Estimated by a model fitted to DFT

formula & space group & case & functional & remark & result \\
\hline
HfO2 & Pca21 & Te on O's site next to interstitial Co & surrogate HSE & - & binding energy (positive if they attract) (Te_O(0) + Co_i(0) → Te_O–Co_i(0)) 0.56 eV \\
α-Al2O3 & R-3c & Ge on Al's site next to interstitial Al & ML-HSE & - & binding energy (positive if they attract) (Ge_Al(-1) + Al_i(+3) → Ge_Al–Al_i(+2)) 3.32 eV \\
hexagonal AlN & P6$_{3}$mc & vacancy-assisted diffusion of substitutional chlorine on nitrogen sites, wurtzite, 1+ charge state & ML-estimated r²SCAN & - & migration barrier 4.91 eV \\
diamond cubic Si & - & silicon–sodium complex (Si$_{i}$–Na$_{i}$) & ML-predicted HSE & shallow levels aren't counted & transition level above valence band (+3/+1) 0.16 eV \\